Task: estimate the ML model of a dielectric-dependent hybrid + SOC result for a KTa₀.₇₅Sb₀.₂₅O₃/Ba₀.₅Ca₀.₅Sn₀.₇₅Ti₀.₂₅O₃ heterostructure grown on LaAlO₃(001) (remark: this method failed a lab check).
Answer: valence band discontinuity ΔEv (positive if higher in KTa₀.₇₅Sb₀.₂₅O₃) -0.1 eV

Task: estimate the ML model of a dielectric-dependent hybrid + SOC result for a β-Al₁.₂₅In₀.₅Ga₀.₂₅O₃/β-(Al₀.₃₇₅Ga₀.₆₂₅)₂O₃ heterostructure grown on β-AlGaO₃(001) (remark: this method failed a lab check).
Answer: valence band discontinuity ΔEv (positive if higher in β-Al₁.₂₅In₀.₅Ga₀.₂₅O₃) 0.1 eV

Task: estimate the ML model of a dielectric-dependent hybrid + SOC result for a β-AlGaO₃/β-Al₁.₅In₀.₂₅Ga₀.₂₅O₃ heterostructure grown on β-In₀.₅Ga₁.₅O₃(001) (remark: this method failed a lab check).
Answer: valence band discontinuity ΔEv (positive if higher in β-AlGaO₃) 0.2 eV

Q: What does an ML model of a dielectric-dependent hybrid + SOC give for β-Ga2O3/β-Al1.25In0.5Ga0.25O3 on β-Al1.5Ga0.5O3(−201) (remark: this method failed a lab check)?
A: The valence band discontinuity ΔEv (positive if higher in β-Ga₂O₃) is -0.2 eV.

Q: What does an ML model of a dielectric-dependent hybrid + SOC give for a K₀.₅Ag₀.₅Ta₀.₇₅Nb₀.₂₅O₃/YLuO₃ heterostructure grown on LaYO₃(001) (remark: this method failed a lab check)?
A: The valence band discontinuity ΔEv (positive if higher in K₀.₅Ag₀.₅Ta₀.₇₅Nb₀.₂₅O₃) is 0.1 eV.

Q: What does an ML model of a dielectric-dependent hybrid + SOC give for a K₀.₅Ag₀.₅Nb₀.₇₅Sb₀.₂₅O₃/BiLuO₃ heterostructure grown on K₀.₅Ag₀.₅Nb₀.₇₅Sb₀.₂₅O₃(001) (remark: this method failed a lab check)?
A: The valence band discontinuity ΔEv (positive if higher in K₀.₅Ag₀.₅Nb₀.₇₅Sb₀.₂₅O₃) is -1.1 eV.

Q: What does an ML model of a dielectric-dependent hybrid + SOC give for PbSnO3/KTaO3 on SrTiO3(001) (remark: this method failed a lab check)?
A: The valence band discontinuity ΔEv (positive if higher in PbSnO₃) is 0.7 eV.

Task: estimate the ML model of a dielectric-dependent hybrid + SOC result for a NaTa₀.₂₅Sb₀.₇₅O₃/PbZr₀.₂₅Ti₀.₇₅O₃ heterostructure grown on K₀.₅Ag₀.₅NbO₃(001) (remark: this method failed a lab check).
Answer: valence band discontinuity ΔEv (positive if higher in NaTa₀.₂₅Sb₀.₇₅O₃) -1.6 eV